| formula | symmetry | theory | predicted band gap [eV] |
|---|---|---|---|
| orthorhombic CdRaSiTe4 | Ama2, no. 40 | ML-r2SCAN+rVV10 | 1.37 |